Machine-learning estimates, not calculations

h-BN (P63/mmc), Al on B's site next to Na on B's site
functional: surrogate HSE06
remark: shallow levels aren't counted
(-/2-) double acceptor level below the conduction band: 2.6 eV

Ge-I, aluminum–zinc complex (Al$_{\mathrm{Ge}}$–Zn$_{\mathrm{Ge}}$)
functional: ML-predicted HSE06
complex binding energy (> 0 is attractive) for neutral pair from neutral constituents: -0.13 eV

wurtzite AlN (P63mc), Ba on Al's site next to Ca on Al's site
functional: ML-predicted HSE06
remark: shallow levels aren't counted
(0/-) acceptor level above the valence band: 1.42 eV

C (Fd-3m), vacancy of C next to interstitial Fe
functional: surrogate HSE06
complex binding energy (> 0 is attractive) for V$_{\mathrm{C}}^{0}$ + Fe$_{\mathrm{i}}^{+}$ ⇌ (V$_{\mathrm{C}}$-Fe$_{\mathrm{i}}$)$^{+}$: 5.88 eV

2H-WS$_2$ (P6$_3$/mmc), aluminum-on-tungsten substitution complexed with the vanadium interstitial
functional: estimated HSE06
complex binding energy (> 0 is attractive) for Al$_{\mathrm{W}}^{2-}$ + vanadium$_{\mathrm{i}}^{+}$ ⇌ (Al$_{\mathrm{W}}$-vanadium$_{\mathrm{i}}$)$^{-}$: 2.67 eV

SiC (P6$_3$mc), diffusion of carbon-site ruthenium via carbon vacancies, 4H, q = 0
functional: surrogate HSE06
migration barrier: 4.7 eV

zinc-blende GaAs, phosphorus–cobalt complex (P$_{\mathrm{Ga}}$–Co$_{\mathrm{i}}$)
functional: ML-predicted HSE06
complex binding energy (> 0 is attractive) for P$_{\mathrm{Ga}}^{0}$ + Co$_{\mathrm{i}}^{+}$ ⇌ (P$_{\mathrm{Ga}}$-Co$_{\mathrm{i}}$)$^{+}$: 0.52 eV

zinc-blende InP, molybdenum–vacancy complex (Mo$_{\mathrm{In}}$–V$_{\mathrm{P}}$)
functional: ML-HSE06
remark: shallow levels aren't counted
(0/-) acceptor level below the conduction band: 0.14 eV

α-Al$_2$O$_3$, carbon–tin complex (C$_{\mathrm{O}}$–Sn$_{\mathrm{Al}}$)
functional: ML-estimated HSE06
complex binding energy (> 0 is attractive) for C$_{\mathrm{O}}^{-}$ + Sn$_{\mathrm{Al}}^{+}$ ⇌ (C$_{\mathrm{O}}$-Sn$_{\mathrm{Al}}$)$^{0}$: 1.76 eV

zinc-blende GaP (F-43m), N on P's site next to W on Ga's site
functional: surrogate HSE06
complex binding energy (> 0 is attractive) for N$_{\mathrm{P}}^{0}$ + W$_{\mathrm{Ga}}^{+}$ ⇌ (N$_{\mathrm{P}}$-W$_{\mathrm{Ga}}$)$^{+}$: 0.4 eV

m-HfO$_2$, silver–indium complex (Ag$_{\mathrm{Hf}}$–In$_{\mathrm{Hf}}$)
functional: estimated HSE06
complex binding energy (> 0 is attractive) for Ag$_{\mathrm{Hf}}^{0}$ + In$_{\mathrm{Hf}}^{0}$ ⇌ (Ag$_{\mathrm{Hf}}$-In$_{\mathrm{Hf}}$)$^{0}$: 0.82 eV

argutite (GeO$_2$), lanthanum–chlorine complex (La$_{\mathrm{Ge}}$–Cl$_{\mathrm{i}}$)
functional: estimated HSE06
remark: shallow levels aren't counted
(2+/+) double donor level above the valence band: 0.25 eV